Learned estimates of DFT results:

Within ML-r2SCAN+rVV10 with HSE06 band edges, rhombohedral IrF3(10-14) on an orthorhombic LaInO3(100) substrate is found to have a valence band step from the substrate to the film of 1.3 eV.

Within ML-r2SCAN+rVV10 with HSE06 band edges, hexagonal CdS(11-20) on a tetragonal Ga2AsP(001) [zincblende (100)] substrate, lattice match 4 is found to have a valence band step from the substrate to the film of -1.2 eV.

Within ML-r2SCAN+rVV10 with HSE06 band edges, P-4m2 CdZnTe2(112) [zincblende (110)] on F-43m InP(111)B is found to have a valence band step from the substrate to the film of 0.2 eV.

tetragonal CdSnAs2(110) on an orthorhombic GeSe(100) substrate was studied in ML-r2SCAN+rVV10 with HSE06 band edges, where its valence band step from the substrate to the film equals 0.0 eV.

α-SrTa2O6(100) on a cuprite Cu2O(111) substrate was studied in ML-r2SCAN+rVV10 with HSE06 band edges, where its valence band step from the substrate to the film equals -3.3 eV.

Within ML-r2SCAN+rVV10 with HSE06 band edges, matlockite-type PbBrF(001) on a trigonal Ge2Sb2Te5(0001) substrate is found to have a valence band step from the substrate to the film of -3.0 eV.

cubic NaBr(100) on a hexagonal YCuO2(11-20) substrate was studied in ML-r2SCAN+rVV10 with HSE06 band edges, where its valence band step from the substrate to the film equals -1.4 eV.

Fm-3m HfO2(110) on Pm-3m CsAu(110) was studied in ML-r2SCAN+rVV10 with HSE06 band edges, where its valence band step from the substrate to the film equals -2.3 eV.